CuPd(110)–LaOBr(001) interface by ML-r²SCAN+rVV10 with HSE06 band edges → electron barrier 1.63 eV
Zr2TaCa6Sb in P4/mmm, tetragonal by ML-PBEsol → shear modulus 21.1 GPa
Bi2Al4O9(010) covered by CdAs2(100) by ML-r²SCAN+rVV10 with HSE06 band edges → valence offset (film less substrate) 2.56 eV
KTa0.25Nb0.75O3/KNbO3 heterojunction, strained to K0.5Ag0.5NbO3 (001) by an ML model of a dielectric-dependent hybrid + SOC (remark: this method failed a lab check) → electron barrier from the first layer into the second -0.08 eV
K4SnSe4 in P-1, triclinic, interstitial K (K_i) by ML-DD-RSH-CAM (remark: further charges may be stable) → transition level above valence band (+1/0) 3.71 eV
CdTi2O5 in Cmcm by ML-HSE06 (remark: without LO-TO splitting) → top optical phonon 850 cm-1
Y3MgHg5Se7 in I-4m2 by ML-r²SCAN+rVV10 → shear modulus 14.6 GPa
Nd3AlO6 in Cmc21, (221) surface by ML-r²SCAN+rVV10 → surface energy 1.36 J/m2
SrMg2O3 in C2/m, monoclinic, at 300 K by ML-r2SCAN → isotopically pure lattice thermal conductivity 3.9 W/(m K)
CaVO2(PO4) in P2_1/c, monoclinic by ML-r2SCAN → bulk modulus 89 GPa
Ta10Mn5Cr5Sn6Ge6 in P4, tetragonal, (001)-oriented surface by ML-r2SCAN → surface energy 1.69 J/m2
KNaSc2USe6 in C2/m by ML-r²SCAN+rVV10 → mean electron mass 6.9 m_e
amorphous B0.67Al0.33O1.11N0.26 by ML-r2SCAN (remark: a learned potential made the glass) → static dielectric constant 5.40
zinc tin phosphide in I-42d, tetragonal, Zn diffusing interstitially, ion charge: 2, path: the easiest by ML-HSE06 on a learned potential's paths → migration barrier 0.58 eV
platinum, dilute solid solution of tungsten by ML-r2SCAN → heat of solution from its element -1.91 eV
Ir2TaGe in I4/mmm, tetragonal by ML-r2SCAN → plasma frequency 4.73 eV